Surrogate-model predictions

Compound; Space group; System; Method; Remark; Result
zinc-blende GaAs; F-43m; Ge on Ga's site next to Mo on Ga's site; ML-HSE06; shallow levels aren't counted; transition level above valence band (+1/0) 0.9 eV
α-quartz SiO₂; -; Liᵢ–C(O) complex; surrogate HSE06; shallow levels aren't counted; transition level above valence band (0/-1) 4.35 eV
monoclinic HfO2; P21/c; Cd on Hf's site next to Si on Hf's site; ML-estimated HSE06; shallow levels aren't counted; transition level above valence band (-2/-3) 5.14 eV
3C-SiC; -; Co(C)–B(Si) complex; estimated HSE06; shallow levels aren't counted; transition level above valence band (+2/+1) 0.97 eV